Q: What does ML-DFT-r2SCAN give for the neutral point defect V_Y in Y2OOs3Si4 (C222) (in the yttrium-rich limit)?
A: The E_form is 5.3 eV.

Q: What does ML-DFT-HSE06 give for K2HfI2Br4 (I4/mmm)?
A: The predicted E_gap is 3.6 eV.

Q: What does ML-r2SCAN+rVV10 with HSE06 band edges give for ZrS3 monolayer in contact with Al(100) (remark: this method failed a lab check)?
A: The Ec − EF at the interface is 0.1 eV.

Q: What does ML-DFT-r2SCAN give for Sr2Tb21Tm3Ga14Pd32 (C2/m)?
A: The K0 is 95 GPa.

Task: estimate the ML-DFT-r2SCAN result for intermetallic AgSn (151) (Cmcm).
Answer: specific surface energy 0.5 J m-2

Task: estimate the ML-r2SCAN, quasi-harmonic to first order result for intermetallic Mg3ZrCu8 (P3m1).
Answer: αV/3 at 300 K (r2SCAN) 15 ×10⁻⁶ K⁻¹

Task: estimate the ML-DFT-r2SCAN result for the interface between crystalline Zr3WN4 and HfO2 (remark: a learned potential made the glass; this method failed a lab check).
Answer: effective work function (EWF) 3.9 eV

Q: What does ML-DFT-r2SCAN give for the (001) surface of LiAuB6 (Cmce) (from the bulk band edges)?
A: The IP is 5.0 eV.